Machine-learning estimates, not calculations

With estimated r2SCAN+rVV10, we obtain for a Na(100)/Zr(10-11) junction a work of separation of 1.1 J/m².

With estimated r2SCAN+rVV10, we obtain for a Pt3Si(10-1)/CuBr(110) junction (remark: this method failed a lab check: work of separation) a work of separation of 1.1 J/m².

With estimated r2SCAN+rVV10, we obtain for Fd-3m LuRh2(100) on Fm-3m Au(100) a work of separation of 3.6 J/m².

Calculations on a Pd(100)/Sr2In2O5(100) junction with estimated r2SCAN+rVV10 (remark: this method failed a lab check: work of separation) yield a work of separation of 1.8 J/m².

With estimated r2SCAN+rVV10, we obtain for a ScB12(110)/V2C(110) junction a work of separation of 6.7 J/m².

With estimated r2SCAN+rVV10, we obtain for a TiC(100)/TaAs2(20-1) junction a work of separation of 1.3 J/m².

With estimated r2SCAN+rVV10, we obtain for a V3B4(001)/TiAl3(001) junction a work of separation of 4.2 J/m².

Calculations on a Nb(110)/RuAl2(001) junction with estimated r2SCAN+rVV10 (remark: this method failed a lab check: work of separation) yield a work of separation of 3.9 J/m².

Calculations on I4/mmm TiGa3(001) on Fm-3m DyH2(111) with estimated r2SCAN+rVV10 yield a work of separation of 2 J/m².

Calculations on a Ba2Nb5O9(001)/Be(0001) junction with estimated r2SCAN+rVV10 yield a work of separation of 1.6 J/m².

With estimated r2SCAN+rVV10, we obtain for an IrSi(011)/Sn(101) junction a work of separation of 1.9 J/m².

Calculations on a Cu3Sn(100)/Ta2N(0001) junction with estimated r2SCAN+rVV10 yield a work of separation of 3.7 J/m².

With estimated r2SCAN+rVV10, we obtain for a PrH2(111)/Ni3Si(110) junction a work of separation of 3.1 J/m².

Calculations on Pm-3m SrTl(111) on Pm-3m NbO(100) with estimated r2SCAN+rVV10 yield a work of separation of 1.9 J/m².

With estimated r2SCAN+rVV10, we obtain for a MgTi2O5(001)/rhombohedral Al2O3(01-12) junction a work of separation of 1.8 J/m².

With estimated r2SCAN+rVV10, we obtain for a CoSn2(100)/IrGe4(0001) junction a work of separation of 1.9 J/m².

Calculations on Fm-3m Pt(111) on Pm-3m NdCd(110) with estimated r2SCAN+rVV10 yield a work of separation of 4 J/m².

With estimated r2SCAN+rVV10, we obtain for a Mo(110)/OsSb2(010) junction (remark: this method failed a lab check: work of separation) a work of separation of 3.1 J/m².

With estimated r2SCAN+rVV10, we obtain for a ScNi2(111)/VIr3(111) junction a work of separation of 5 J/m².

Calculations on a Ru(0001)/SrMg2As2(10-11) junction with estimated r2SCAN+rVV10 (remark: this method failed a lab check: work of separation) yield a work of separation of 1.7 J/m².

With estimated r2SCAN+rVV10, we obtain for Fm-3m NiSi2(110) on I-42d CuGaS2(110) (remark: this method failed a lab check: work of separation) a work of separation of 1 J/m².

Calculations on a ZnSb2O6(100)/MgSb2O6(100) junction with estimated r2SCAN+rVV10 yield a work of separation of 3 J/m².

With estimated r2SCAN+rVV10, we obtain for P213 PdGa(111) on Pm-3m Ti3InN(111) a work of separation of 3.3 J/m².

Calculations on an Ag2SO4(001)/LiO(10-10) junction with estimated r2SCAN+rVV10 yield a work of separation of 0.5 J/m².

Calculations on an In(001)/Cs2SnCl6(100) junction with estimated r2SCAN+rVV10 (remark: this method failed a lab check: work of separation) yield a work of separation of 0.2 J/m².

Calculations on a Hf2Ge(112)/YZn(100) junction with estimated r2SCAN+rVV10 yield a work of separation of 2.9 J/m².

Calculations on an Y2BiO2(001)/Ba4Sb2O(001) junction with estimated r2SCAN+rVV10 (remark: this method failed a lab check: work of separation) yield a work of separation of 0.9 J/m².

Calculations on the Na(110)/TaSi2(10−11) (C40 type) interface with estimated r2SCAN+rVV10 (remark: this method has passed no lab check, and failed one on pairs that react) yield a work of separation of 1.3 J/m².

With estimated r2SCAN+rVV10, we obtain for a Nb2GaC(0001)/BaCu2Se2(101) junction (remark: this method failed a lab check: work of separation) a work of separation of 2.8 J/m².

Calculations on a Ta2C(0001)/LuMg(110) junction with estimated r2SCAN+rVV10 yield a work of separation of 3.3 J/m².

Calculations on Pnma Cr3C2(101) on Fdd2 PdF4(110) with estimated r2SCAN+rVV10 (remark: this method failed a lab check: work of separation) yield a work of separation of 4.1 J/m².

Calculations on a Ti5Al2C3(0001)/Sc2Si2O7(110) junction with estimated r2SCAN+rVV10 (remark: this method failed a lab check: work of separation) yield a work of separation of 2 J/m².